# Learned estimates of DFT results for real and hypothetical materials

K$_2$Sc$_6$Si$_9$Ir$_{13}$Pt$_9$ [P3m1] by ML-r²SCAN => shear modulus 54 GPa
body-centered cubic Ta, W at infinite dilution by ML-r²SCAN => enthalpy of dissolution of the solute from its elemental form -0.17 eV
LaMg5Ga2 [R-3m], (01-12) surface by ML-r2SCAN+rVV10 => surface energy per unit area 0.95 J m⁻²
Na$_2$V$_3$In$_3$Ge$_4$W$_3$ [P1] by ML-r²SCAN => intrinsic resistivity at 300 K 95 uOhm cm
Ca (111)/NbO (110) by ML-r2SCAN+rVV10 (remark: this method failed a lab check) => ideal work of separation (W$_{sep}$) 2.30 J m⁻²
junction between AlSb$_{0.6875}$As$_{0.3125}$ and AlAs, strained to In$_{0.5625}$Ga$_{0.4375}$P (001) by ML-HSE06 + spin-orbit coupling (remark: this method failed a lab check) => conduction band step from AlAs$_{0.3125}$Sb$_{0.6875}$ to AlAs 0.04 eV
SrCaLaVO$_6$ [Pc], (230)-oriented surface by ML-r²SCAN => E$_{vac}$ − E$_{VBM}$ 5.40 eV
Al(Zn) alloy at 500 K by ML-r²SCAN => free energy of grain boundary segregation -0.16 eV
La$_5$Mo$_2$F$_{12}$ [C2/m] by ML-r2SCAN+U => electron band mass 4.3 mₑ
amorphous Si$_{0.67}$Ba$_{0.23}$Sc$_{0.1}$O$_{0.79}$N$_{0.62}$ by ML-r2SCAN+rVV10 (remark: a learned potential made the glass) => elastic modulus 94 GPa
MgIn$_2$SnP$_4$ [I-42m], In_Sn–Sn_In double antisite, charge: 0 by ML-r²SCAN => defect formation energy E$_{form}$ of a closely spaced antisite pair 0.25 eV
amorphous Si$_{0.93}$Sc$_{0.07}$O$_{1.07}$N$_{0.6}$ by an ML model of a learned potential => mass density ρ$_m$ 2.65 g/cm3